Estimates for ideal, clean interfaces

ML-estimated r2SCAN+rVV10 predicts that Fm-3m PbF2(111) on Fm-3m HfO2(111) has a work of separation of 0.95 J/m².
ML-estimated r2SCAN+rVV10 predicts that orthorhombic V3B4(001) on top of monoclinic tantalum trisulfide (10-1) has a work of separation of 2.17 J/m².
ML-estimated r2SCAN+rVV10 gives I-42d CuBSe2(101) on I-42d CaGeN2(001) a work of separation of 1.47 J/m².
ML-estimated r2SCAN+rVV10 gives cubic BaNbO3(100) on top of tetragonal zirconia(001) (remark: this method failed a lab check: work of separation) a work of separation of 1.28 J/m².
ML-estimated r2SCAN+rVV10 predicts that tetragonal diiron boride (101) on top of tetragonal Ta2Se(001) has a work of separation of 0.98 J/m².
ML-estimated r2SCAN+rVV10 predicts that hexagonal nickel nitride (0001) on top of tetragonal SmSF(001) (remark: this method failed a lab check: work of separation) has a work of separation of 1.98 J/m².
ML-estimated r2SCAN+rVV10 gives tetragonal Na4OI2(001) on top of orthorhombic PdP2O6(010) a work of separation of 0.32 J/m².
ML-estimated r2SCAN+rVV10 predicts that the silver(001)/zirconium monosilicide (111) interface (remark: this method has passed no lab check, and failed one on pairs that react) has a work of separation of 2.17 J/m².
ML-estimated r2SCAN+rVV10 gives hexagonal Nb2AlC(0001) on top of tetragonal Hf3Si2(111) a work of separation of 4.19 J/m².
ML-estimated r2SCAN+rVV10 predicts that Pnma ZrPtGe(001) on P63mc PbI2(0001) (remark: this method failed a lab check: work of separation) has a work of separation of 0.56 J/m².
ML-estimated r2SCAN+rVV10 gives Pm-3m TmTl(111) on P-3m1 CaZn2As2(0001) (remark: this method failed a lab check: work of separation) a work of separation of 1.57 J/m².
ML-estimated r2SCAN+rVV10 gives F-43m GaP(100) on Fm-3m Cs2TeBr6(111) a work of separation of 0.24 J/m².
ML-estimated r2SCAN+rVV10 predicts that monoclinic tantalum diarsenide (10-1) on top of hexagonal ruthenium(10-10) has a work of separation of 3.38 J/m².
ML-estimated r2SCAN+rVV10 predicts that the titanium(0001)/boron oxide (01−11) interface (remark: this method failed a lab check: a work of adhesion's change between two substrates) has a work of separation of 1.38 J/m².
ML-estimated r2SCAN+rVV10 predicts that Pnma CoB(110) on Fd-3m ZnAl2O4(100) (remark: this method failed a lab check: work of separation) has a work of separation of 2.88 J/m².
ML-estimated r2SCAN+rVV10 predicts that cubic silver(111) on top of orthorhombic indium(I) bromide (010) (remark: this method failed a lab check: work of separation) has a work of separation of 0.68 J/m².
ML-estimated r2SCAN+rVV10 gives rhombohedral KLaO2(10-14) on top of cubic rubidium chloride (100) a work of separation of 0.34 J/m².
ML-estimated r2SCAN+rVV10 predicts that orthorhombic ruthenium diboride (001) on top of cubic zinc telluride (110) (remark: this method failed a lab check: work of separation) has a work of separation of 1.56 J/m².
ML-estimated r2SCAN+rVV10 gives cubic LaMg3(111) on top of cubic LaRh2(111) a work of separation of 2.9 J/m².
ML-estimated r2SCAN+rVV10 gives cubic BaMoO3(100) on top of hexagonal titanium(0001) a work of separation of 4.11 J/m².
ML-estimated r2SCAN+rVV10 gives cubic vanadium dihydride (110) on top of rhombohedral Ca2PI(10-14) (remark: this method failed a lab check: work of separation) a work of separation of 1.19 J/m².
ML-estimated r2SCAN+rVV10 predicts that I4/mcm Ta2Si(101) on Pbca ZnSb(010) (remark: this method failed a lab check: work of separation) has a work of separation of 2.41 J/m².
ML-estimated r2SCAN+rVV10 predicts that trigonal Co2AlSi2(0001) on top of titanium disilicide (021) [Cmcm] has a work of separation of 2.79 J/m².
ML-estimated r2SCAN+rVV10 gives the copper(001)/graphite-structured carbon(0001) interface (remark: this method failed its lab check) a work of separation of 0.46 J/m².
ML-estimated r2SCAN+rVV10 predicts that hexagonal molybdenum ditelluride (0001) on top of 6H silicon carbide (0001)A has a work of separation of 0.61 J/m².
ML-estimated r2SCAN+rVV10 predicts that P6/mmm YGa2(10-11) on C2/m Nb6C5(110) has a work of separation of 2.59 J/m².
ML-estimated r2SCAN+rVV10 predicts that orthorhombic tantalum monoboride (001) on top of orthorhombic cesium lead bromide (010) (remark: this method failed a lab check: work of separation) has a work of separation of 1.52 J/m².
ML-estimated r2SCAN+rVV10 gives the lanthanum(001)/zirconium nitride (110) interface (remark: this method has passed no lab check, and failed one on pairs that react) a work of separation of 2.85 J/m².
ML-estimated r2SCAN+rVV10 predicts that Ti(0001) on LiYF4(112) (scheelite structure) (remark: this method failed a lab check: a work of adhesion's change between two substrates) has a work of separation of 1.09 J/m².
ML-estimated r2SCAN+rVV10 predicts that Pm-3m TbMg(110) on P6/mmm NdGa2(0001) has a work of separation of 2.04 J/m².
ML-estimated r2SCAN+rVV10 predicts that cubic thorium(111) on top of orthorhombic indium monosulfide (101) (remark: this method failed a lab check: work of separation) has a work of separation of 2.15 J/m².
ML-estimated r2SCAN+rVV10 gives hexagonal Zr5Al3C(10-11) on top of cubic aluminum(100) a work of separation of 2.92 J/m².